Output of a DFT surrogate for possibly hypothetical materials:

Rb2MnCl4F2 in C2/m | ML-r2SCAN+U shifted to the HSE06 gap | 589 nm birefringence 0.39
AgCrGeS4 in Imma | ML-r2SCAN shifted to the HSE06 gap | 589 nm birefringence 0.209